{"compound": "Mg6Zr6CrNiPd2Rh5", "space_group": "C2/m", "method": "ML-r2SCAN", "elastic modulus c33 [GPa]": 169}
{"compound": "triclinic Sr3Ag2Fe2O5Te2", "space_group": "#2", "method": "ML-r2SCAN", "elastic modulus c33 [GPa]": 96}
{"compound": "rhombohedral Sc2Pd4CuSb", "space_group": "#166", "method": "ML-r2SCAN", "elastic modulus c33 [GPa]": 205}
{"compound": "tetragonal BaTi8Al4", "space_group": "#139", "method": "ML-r2SCAN", "elastic modulus c33 [GPa]": 144}
{"compound": "BaNd2CuO5", "space_group": "P4/mbm", "method": "ML-r2SCAN+U", "elastic modulus c33 [GPa]": 251}
{"compound": "tetragonal Co4CrAu3", "space_group": "#123", "method": "ML-r2SCAN", "elastic modulus c33 [GPa]": 178}
{"compound": "orthorhombic Hf4Mg2Zn3InAu3", "space_group": "#38", "method": "ML-r2SCAN", "elastic modulus c33 [GPa]": 168}
{"compound": "hexagonal Mg6Zr3ZnCu3", "space_group": "#194", "method": "ML-r2SCAN", "elastic modulus c33 [GPa]": 139}